Within ML-DFT-r2SCAN, the SnP3/GaAs(100) interface is found to have a γ_int of 0.61 J m-2.
Within ML-DFT-r2SCAN, orthorhombic Ca3Rh2As3 in Cmcm, orthorhombic is found to have a modulus of elasticity in shear of 39.0 GPa.
The (123) surface of Lu3Cu4Sn4 in Immm was studied in ML-DFT-r2SCAN, where its workfunction equals 4.23 eV.
tetragonal Cs2AgBr7 in I4/mmm, tetragonal was studied in ML-r2SCAN+rVV10, where its hole eff. mass equals 0.56 m₀.
Within ML-HSEsol, monoclinic Sn2In2Te5 in Cm, monoclinic is found to have an estimated band-gap energy of 0.29 eV.
the monolayer phosphorene/ZrSiS interface was studied in ML-r2SCAN+rVV10 with HSE06 band edges (remark: this method failed a lab check), where its Schottky barrier height for electrons equals 0.85 eV.
Within ML-DFT-r2SCAN, Al in dilute solid solution in cubic Zn in P4_132, cubic is found to have an E_sol relative to the pure solute element of 0.09 eV.
Within ML-r2SCAN with HSE06 band edges, interstitial O (O(i)) in monoclinic GaNbO4 in C2/m, monoclinic (remark: further charges may be stable) is found to have a trap level Et − Ev (0/+) of 1.91 eV.
Within ML-r2SCAN+U, triclinic Ba2FeMoO6 in P-1, triclinic (T/K = 300) is found to have a lattice thermal conductivity without isotope scattering of 2.84 W m-1 K-1.
Within ML-DFT-r2SCAN, hexagonal CuFeTeSe in P-6m2, hexagonal is found to have a bulk modulus of 56 GPa.
H in Ru at 600 K was studied in ML-DFT-r2SCAN, where its Gibbs free energy of grain boundary segregation equals -0.50 eV.
Within ML-r2SCAN+rVV10, amorphous Se0.51Nb0.34Te0.15 (remark: a learned potential made the glass) is found to have a density of 5.40 g/cc.
triclinic ordered Eu2Al0.5In0.5Co2 in P1, triclinic was studied in ML-DFT-r2SCAN, where its estimated band-gap energy equals 0.00 eV.
Within ML-DFT-r2SCAN, Sr3CrN4 in Pnma is found to have a conduction-band effective mass of 1.56 m₀.
VNi2 on α-Ga2O3(0001) was studied in ML-r2SCAN with HSE06 band edges (remark: this method failed a lab check), where its Schottky barrier height for electrons equals 0.44 eV.
Within ML-DFT-HSE06, monoclinic C12H18N2O4 in P2_1, monoclinic is found to have an estimated band-gap energy of 5.73 eV.
rhombohedral TlSnF6 in R-3, rhombohedral was studied in ML-DFT-r2SCAN, where its modulus of elasticity in shear equals 10.7 GPa.
Ba2MnFe2O7 in C2/m was studied in ML-r2SCAN+U, where its bulk modulus equals 121 GPa.
Within ML-r2SCAN+rVV10, RbK3Ag2Bi2 in Pm is found to have a modulus of elasticity in shear of 8.8 GPa.
Within ML-DFT-r2SCAN, amorphous Si55La45 oxynitride with 8% N (remark: a learned potential made the glass) is found to have an energy of formation per atom of -3.16 eV atom⁻¹.
Si28.5La3.8Mg2.4O65.2 glass was studied in ML-DFT-r2SCAN (remark: a learned potential made the glass), where its energy of formation per atom equals -3.00 eV atom⁻¹.
Within ML-DFT-r2SCAN, an IrCa gate electrode on Al2O3, with 2 O/nm² at the interface (remark: a learned potential made the glass) is found to have a work of adhesion Wad for rigid separation of 2.47 J m-2.
Within ML-DFT-r2SCAN, HfAg2Sn2 in P4/nmm is found to have a bulk modulus of 90 GPa.
amorphous Se0.54Si0.22Ge0.14Sb0.1 was studied in ML-r2SCAN with HSE06's shift (remark: a learned potential made the glass; this method failed a lab check), where its estimated Tauc optical gap equals 1.42 eV.
Within ML-r2SCAN with HSE06 band edges, interstitial Al (Al(i)) in orthorhombic MgAl2C2 in Cmce, orthorhombic (under the most favorable growth conditions for the defect) (remark: further charges may be stable) is found to have an E_form (EF at midgap) of 4.41 eV.
Within ML-r2SCAN+rVV10, the (100) face of cubic KBaHfNbO6 in F-43m, cubic is found to have an ionization potential of 4.53 eV.
Within ML-DFT-r2SCAN, a LuV gate electrode on ZrO2 (remark: a learned potential made the glass) is found to have a work of adhesion Wad for rigid separation of 4.34 J m-2.
Within ML-r2SCAN+rVV10 with HSE06 band edges, bcc Nb(111) on top of tetragonal BaSrTi2O6(110) [perovskite (100)], fit 2 (remark: this method failed a lab check) is found to have a Schottky barrier height for electrons of 0.18 eV.
a V3Hf gate electrode on HfO2 was studied in ML-DFT-r2SCAN (remark: a learned potential made the glass), where its work of adhesion Wad for rigid separation equals 3.82 J m-2.
the monolayer SnSe/NbN(100) interface was studied in ML-r2SCAN+rVV10 with HSE06 band edges (remark: this method failed a lab check), where its Schottky barrier height for electrons equals 0.33 eV.
Within ML-DFT-r2SCAN, the (010) face of orthorhombic MnCo2BeSi2 in Cmmm, orthorhombic is found to have a workfunction of 4.64 eV.
Within ML-r2SCAN+rVV10, the hexagonal WB2(0001)/rhombohedral Bi2Te3(0001) interface (remark: this method failed a lab check) is found to have a work of separation W_sep of 2.17 J m-2.